Neural-network predictions for known or invented materials

1. BaSn0.5Ge0.5O3/Sr0.5Pb0.5Zr0.25Sn0.75O3 on LaScO3(001): an ML model of a dielectric-dependent hybrid+SOC (remark: this method failed a lab check) electron barrier from the first layer into the second 3.0 eV
2. In0.375Ga0.625As/InAs0.875Sb0.125 on GaAs(110): ML-HSE06+SOC (remark: this method failed a lab check) electron barrier from the first layer into the second -0.3 eV
3. monolayer PtS2 on NbC(100): ML-r2SCAN+rVV10 unrelaxed work of separation 1.1 J/m²
4. Li5Mg5Sb2As3 in F-43m, (100) surface, from the bulk band edges: ML-r²SCAN ionization energy 4.1 eV
5. GeV2MoO10 in P21: ML-r2SCAN+U and HSE06 static permittivity 13
6. P-62m tantalum nitride (10-10)/Pnma strontium hafnate (010): ML-r2SCAN+rVV10 with HSE06 band edges (remark: this method failed a lab check) electron barrier 1.7 eV
7. Ga4AgAs3Se5 in No. 216: ML-r2SCAN+rVV10 predicted band gap 0.5 eV
8. 83.5SiO2·6.6La2O3·3.3B2O3·6.6ZrO2 glass: ML-r²SCAN (remark: a learned potential made the glass) static dielectric constant 6.2
9. fcc Rh, Mn at infinite dilution: ML-r²SCAN heat of solution from its element -0.8 eV
10. Ag2Al2Se3Te in C2, Ag vacancy: ML-DD-RSH-CAM (remark: further charges may be stable) transition level above valence band (0/-1) 0.1 eV
11. SbVO5 in No. 14: ML-r²SCAN mean electron mass 1.4 m_e
12. LiSn2BrCl4 in No. 194: ML-r2SCAN+rVV10 hole mass 1.6 m_e
13. Ga8Hg2TeAs8Se in P1, (2-12) surface: ML-r2SCAN+rVV10 surface energy 0.7 J/m2
14. SrZnO in No. 63: ML-r²SCAN (remark: without LO-TO splitting) top optical phonon 452 cm-1
15. Ti17NbIn10Ge4 in No. 47: ML-r²SCAN shear modulus 62 GPa
16. platinum monogermanide/gallium nitride (0001) interface: ML-r2SCAN with HSE06 band edges (remark: this method failed a lab check) electron barrier 1.4 eV
17. a-HfSiO4/LuTa interface: ML-r²SCAN (remark: a learned potential made the glass; this method failed a lab check) effective work function 3.7 eV
18. BaTe in Fm-3m, Sb on Te's site: ML-r2SCAN+rVV10 with HSE06 band edges (remark: further charges may be stable) transition level above valence band (+1/0) 0.3 eV
19. C9H9Cl2NO in No. 2: ML-HSE electronic permittivity 2.8
20. SmY2Mg15Pd6 in No. 123: ML-r²SCAN shear modulus 27 GPa
21. Ba2AlTaN4 in I-4: ML-HSE energy of formation -1.1 eV/atom
22. P4/mbm Mo3B2(100)/I4/mmm Ba2ZnN2(001): ML-r2SCAN+rVV10 with HSE06 band edges (remark: this method failed a lab check) electron barrier 0.3 eV
23. CuAu(101) on Y2Si2O7(110) (thortveitite structure): ML-r2SCAN+rVV10 with HSE06 band edges electron barrier 2.9 eV
24. NaLiTa2Mo2O12 in P-1: ML-r²SCAN electronic permittivity by r2SCAN 4.3